ML-r²SCAN gives Sc(HCO2)3 [R3m, rhombohedral] a predicted gap slope with log volume of 1.42 eV.

ML-r²SCAN predicts that Na8SnGe7O12 [R3] has a minimum lattice thermal conductivity of 0.89 W/(m K).